{"formula": "amorphous Al0.31Te0.07Se0.62", "xc": "ML-r2SCAN+rVV10", "remark": "a learned potential made the glass", "formation energy [eV/atom]": -0.6}
{"formula": "amorphous AlCaOxNy (Al:Ca = 82:18, O:N = 56:44)", "xc": "ML-r2SCAN+rVV10", "remark": "a learned potential made the glass", "formation energy [eV/atom]": -2.4}
{"formula": "amorphous Y51N49 oxide", "xc": "ML-r2SCAN+rVV10", "remark": "a learned potential made the glass", "formation energy [eV/atom]": -2.6}
{"formula": "amorphous Au22Ca26B42Nb10", "xc": "ML-r2SCAN", "remark": "a learned potential made the glass", "formation energy [eV/atom]": -0.2}
{"formula": "a-Al20.1Ta8.5Si6.7O64.7", "xc": "ML-r2SCAN+rVV10", "remark": "a learned potential made the glass", "formation energy [eV/atom]": -3.1}
{"formula": "amorphous Fe0.1C0.56N0.09H0.25 (1.893 g/cc)", "xc": "ML-r2SCAN+rVV10", "remark": "a learned potential made the glass", "formation energy [eV/atom]": 0.2}
{"formula": "amorphous Al29N40O21C10 at 2.278 g/cm³", "xc": "ML-r2SCAN+rVV10", "remark": "a learned potential made the glass", "formation energy [eV/atom]": -1.6}
{"formula": "amorphous W0.88Ge0.12O2.88", "xc": "ML-r2SCAN+rVV10", "remark": "a learned potential made the glass", "formation energy [eV/atom]": -2.2}